Within ML-r2SCAN+rVV10 shifted to the HSE06 gap, CsCuBrCl (space group Cmcm) is found to have a threshold energy for direct absorption of 10 per micrometer of 4.81 eV.